ML-r²SCAN+rVV10 gives orthorhombic Sr<sub>3</sub>GaAs<sub>3</sub> in No. 64 an electron effective mass m* of 0.48 m_0.

ML-r²SCAN+rVV10 gives Rb2CeUTe4 in P2/m an electron effective mass m* of 6.2 m_0.

ML-DFT (r2SCAN) gives Cu5Sc3In2O10 in C2221 an electron effective mass m* of 0.68 m_0.

ML-DFT (r2SCAN) gives orthorhombic Sm<sub>3</sub>Ge<sub>2</sub>O<sub>8</sub>F in No. 62 an electron effective mass m* of 0.50 m_0.